Estimates, from a fitted model

# ML-estimated high-frequency dielectric constant; ML-estimated formation enthalpy [eV/atom]; ML-estimated E_g [eV]
Ge2CO4 | 2.93 -1.52 4.34
CsB5S8 | 4.34 -0.67 3.20
BaSbS3 | 6.2 -1.20 2.16
Pb1.83Mg1.59Nb0.41O6.39 | 4.65 -1.87 2.71
FeMoF6 | 2.47 -2.60 2.26
Na0.8K0.2NiF3 | 2.02 -2.58 5.21
ClF | 2.95 -0.50 3.67
YKTe2 | 5.9 -1.61 2.44
Al0.12Ga0.38In0.5P0.9Si0.1 | 9.6 -0.41 1.84
AlInS3 | 5.0 -1.06 2.85
EuBe2Sb2 | 11.7 -0.50 0.59